ML-DFT (r2SCAN) predicts that Ba₃GaGe₃ (space group #44) has a G-modulus of 24.3 GPa.
ML-r2SCAN+rVV10 gives ScRu₃ (space group #221) a G-modulus of 82 GPa.
ML-r2SCAN+rVV10 predicts that Zr₅P₃ (space group #62) has a G-modulus of 73 GPa.
ML-DFT (r2SCAN) predicts that La₁₂In₄SnRh₂ (space group #15) has a G-modulus of 16.6 GPa.
ML-r2SCAN+rVV10 predicts that SbB₃S₆ (space group #146) has a G-modulus of 19.2 GPa.
ML-DFT (r2SCAN) predicts that Sc₃Pd₂Ag₃ (space group #189) has a G-modulus of 34.8 GPa.
ML-DFT (r2SCAN) predicts that Zn4IrRh7 (space group Pm) has a G-modulus of 91 GPa.
ML-DFT (r2SCAN) gives ScBS₃ (space group #148) a G-modulus of 18.5 GPa.
ML-DFT (r2SCAN) predicts that Sc₇V₄B₁₆P₆ (space group #139) has a G-modulus of 155 GPa.
ML-DFT (r2SCAN) predicts that YCaCu₅P₂ (space group #123) has a G-modulus of 51 GPa.
ML-DFT (r2SCAN) predicts that V₁₀Ga₆N (space group #162) has a G-modulus of 104 GPa.
ML-r2SCAN+rVV10 predicts that MnSn₂ (space group #64) has a G-modulus of 38.4 GPa.